{"formula": "Au9 Ca1 Cu8 Ga6", "sg": "C2/m, monoclinic", "xc": "ML-DFT (r2SCAN)", "lowest plasmon [eV]": 11.9}
{"formula": "Au1 Nb5 S4", "sg": "C2/m, monoclinic", "xc": "ML-r2SCAN+rVV10", "lowest plasmon [eV]": 21.1}
{"formula": "Ni3 Sc7", "sg": "P6₃mc, hexagonal", "xc": "ML-DFT (r2SCAN)", "lowest plasmon [eV]": 12.7}
{"formula": "Nb3 Ta2 Ti1", "sg": "P4/mmm, tetragonal", "xc": "ML-DFT (r2SCAN)", "lowest plasmon [eV]": 12.3}
{"formula": "Er1 Pt2 Zn3", "sg": "P6/mmm, hexagonal", "xc": "ML-DFT (r2SCAN)", "lowest plasmon [eV]": 12.6}
{"formula": "Ca5 In1 Ir2", "sg": "P4/mmm, tetragonal", "xc": "ML-DFT (r2SCAN)", "lowest plasmon [eV]": 10.3}
{"formula": "Ni5 Sr1 Zr4", "sg": "P4/mmm, tetragonal", "xc": "ML-DFT (r2SCAN)", "lowest plasmon [eV]": 13.2}
{"formula": "La6PdZn", "sg": "I4/mmm", "xc": "ML-DFT (r2SCAN)", "lowest plasmon [eV]": 10.5}
{"formula": "Hf2 Ir4 Mg1 Sr1", "sg": "R3̄m, rhombohedral", "xc": "ML-DFT (r2SCAN)", "lowest plasmon [eV]": 13.4}
{"formula": "Y2WRh3", "sg": "P-3m1", "xc": "ML-DFT (r2SCAN)", "lowest plasmon [eV]": 11.6}
{"formula": "Au4 Ta3 W2", "sg": "I4/mmm, tetragonal", "xc": "ML-DFT (r2SCAN)", "lowest plasmon [eV]": 14.7}
{"formula": "NbPd2O3", "sg": "P21/m", "xc": "ML-r2SCAN+rVV10", "lowest plasmon [eV]": 7.2}